Estimates from a network trained on simulations (not first-principles results)

α-Co2Si(100) grown on cubic TbHg(111); ML-r²SCAN+rVV10 (remark: this method failed a lab check); work per unit area to separate the interface into two free surfaces: 3.9 J/m²